Neural-network predictions for materials that may not exist.

Crystal & Space group & Case & Theory & Result \\
\hline
(001) triclinic MnSb6O8(SO4)2 surface & P-1 & from the bulk band edges & ML-HSE06 hybrid DFT & electron affinity 2.9 eV \\
tetragonal Cr2NiOsC & P4mm & - & ML-r2SCAN meta-GGA & interband ε2 (2 eV) 29 \\